Values estimated by a neural network for materials that may not exist

Compound	Space group	Case	Theory	Remark	Result
Sr$_2$Cu$_2$TeSF$_2$	C2	-	ML-HSE06	-	estimated E$_{gap}$ 2.43 eV
hexagonal Ti(10-10) on cubic Cs$_2$TeCl$_6$(111)	-	-	ML-r2SCAN+rVV10 with HSE06 band edges	this method failed a lab check	Schottky barrier height for electrons 0.70 eV
Ag$_2$HfF$_6$	P-62m	substitutional sulfur on the fluorine site	ML-r2SCAN with HSE06 band edges	further charges may be stable	(0/-1) charge transition level above the VBM 2.52 eV
La$_3$Pd$_{13}$B$_2$	P6/mmm	-	ML-r²SCAN	-	plasma frequency 3.10 eV
cubic FeNi$_3$(100)/triclinic Fe$_3$Al$_2$Si$_3$(001)	-	-	ML-r2SCAN+rVV10	this method failed a lab check	work of separation per unit area 4.64 J m-2
a-SiNH (atomic ratio Si:N:H = 31:42:27, density 2.024 g/cm³)	-	-	ML-r2SCAN+rVV10	a learned potential made the glass	ΔE$_f$ -0.80 eV per atom
Pd$_4$In$_3$Ge	Pm	-	ML-r²SCAN	-	G-modulus 35.7 GPa
Mn$_2$Fe$_3$Rh$_3$	R-3m	-	ML-r²SCAN	-	estimated E$_{gap}$ 0.00 eV
Sm$_{0.8}$Si$_{0.2}$O$_{1.37}$N$_{0.15}$ in contact with ML MoS$_2$	-	-	ML-r2SCAN with hybrid band edges	a learned potential made the glass; this method failed a lab check; 4f levels left out	conduction band discontinuity (Sm$_{0.8}$Si$_{0.2}$O$_{1.37}$N$_{0.15}$ minus MoS$_2$) 3.16 eV
RbSe$_2$O$_6$	C2/m	-	ML-r²SCAN	-	static ε$_r$ 9.5
Pd$_2$Be	I4/mmm	(103) surface	ML-PBEsol	-	electron work function 5.02 eV
CsNpTaO$_6$	Imma	-	ML-HSE06	-	formation enthalpy -2.84 eV per atom